Pt$_{2}$TiO$_{6}$ (space group #162); ML-r2SCAN, quasi-harmonic to first order; α$_{V}$/3 at 300 K (r2SCAN) 5.3 10⁻⁶/K
amorphous Si64B33P3 oxide; ML-r2SCAN+rVV10 (remark: a learned potential made the glass); E-modulus 47.0 GPa
Na$_{2}$C$_{2}$O$_{4}$ (space group #14), nickel in an interstitial position, defect formation energy minimized over growth conditions; ML-r2SCAN with HSE06 band edges (remark: further charges may be stable); formation energy with the Fermi level at midgap 2.95 eV
Cs$_{2}$PbBe$_{2}$F$_{8}$ (space group #146); ML-HSE06; high-frequency dielectric constant ε$_{∞}$ 2.25
Sr$_{6}$N$_{2}$Se$_{3}$ (space group #156); ML-HSE06; high-frequency dielectric constant ε$_{∞}$ 5.05
La$_{6}$(NCl$_{2}$)$_{2}$In$_{5}$(100) slab (space group #14); ML-r2SCAN+D4; electron work function 3.23 eV
glassy MgO-K$_{2}$O-BaO-CaO (molar ratio 47.1:14.9:27.6:10.3); ML-r²SCAN (remark: a learned potential made the glass); static k value 12.5
film of Ir$_{3}$Al on a-HfSiO$_{4}$; ML-r²SCAN (remark: a learned potential made the glass; this method failed a lab check); effective work function 4.74 eV
amorphous Sb14Ga11Te68S7; ML-r2SCAN+D3 (remark: a learned potential made the glass); predicted bandgap energy with band tails omitted 0.95 eV
KTa$_{2}$C$_{3}$(10$\bar{1}$4) slab (space group #194); ML-r²SCAN; electron work function 3.07 eV
Y$_{2}$Zn$_{17}$ (space group #166); ML-r²SCAN; α$_{V}$/3 at 300 K 17.8 10⁻⁶/K
Ta$_{2}$O$_{5}$ (space group #14); ML-r2SCAN and r2SCAN+rVV10; ε(0) 30.2
Li2ZnSiSe3Te (space group Cm); ML-r2SCANh (remark: without LO-TO splitting); highest phonon wavenumber at q = 0 (without LO–TO splitting) 440 cm^-1
NiH$_{8}$C$_{9}$S$_{4}$N$_{6}$ (space group #14); ML-HSE06; predicted electronic band gap 3.06 eV
Rh$_{2}$OsV (space group #44), migration of the rhodium vacancy, path: the easiest; ML-r2SCAN on a learned potential's paths; migration energy 1.98 eV
RbAgBrF (space group #187); ML-r2SCAN+rVV10; average electron effective mass 0.41 mₑ